Estimates, from a fitted model

For each compound: ML-estimated bulk modulus [GPa]; ML-estimated heat of formation [eV/at.]; ML-estimated shear modulus μ [GPa]
I-42d NPSe: 36.2 -0.19 26.1
NdPdGa₃ intermetallic: 94 -0.77 41.4
SrLu₂CuO₅ (strontium lutetium copper oxide): 144 -3.06 71
Ca₀.₉₅Eu₀.₀₅ intermetallic: 18.0 -0.03 8.5
PdNi₂P₂ (palladium nickel phosphide): 166 -0.55 59
Ta₁.₉Si₀.₁H₀.₉₄: 214 -0.18 87
PrFe2LaO6: 164 -2.82 78
Ge2O: 43.3 -0.78 26.6
GaVO4: 111 -2.29 54
AuCNTi: 163 -0.52 74
Si₀.₉₄Al₀.₀₆O₁.₉₇₂H₀.₀₁₆: 69 -3.12 46.9
AsRhTc: 205 -0.33 80
SrGa₂Si₂ (strontium gallium silicide): 64 -0.35 43.1
Cr4FeO8: 206 -2.22 88
SnRh₂S₅ (tin rhodium sulfide): 90 -0.57 44.9
K2CaSi2O6: 71 -3.03 39.2
LaMn₀.₆Ga₀.₄O₃ (lanthanum manganese gallium oxide): 159 -3.02 65
Li₃Mo₉Rh₆W₂ intermetallic: 224 -0.11 84
LiHoO₂ (lithium holmium oxide): 108 -3.24 57
ScTi₃C (scandium titanium carbide): 122 -0.47 71
NaGd(SiO3)2: 99 -3.26 51
LaPd₂.₁Ag₀.₉B₀.₄₈ (lanthanum palladium silver boride): 109 -0.64 35.8
LiBrO3: 30.4 -0.74 19.4
CaNiSnS₄ (calcium nickel tin sulfide) (Imma): 55 -1.00 26.7
Co3P2S8: 35.9 -0.48 22.7
NdMnAsO₀.₉₈F₀.₀₂: 74 -2.06 38.8
VCl (vanadium chloride): 34.9 -1.16 19.7
Tm₀.₉Fe₅.₉₇Mn₀.₀₃Sn₆ intermetallic: 113 -0.14 61
MoRuSi: 250 -0.50 129
ordered Ta₀.₅Nb₀.₅AsO₄: 63 -2.25 44.1
AlFeCu₂ intermetallic: 131 -0.13 54
Cs0.581K0.249Fe1.72Se2: 22.0 -0.73 11.1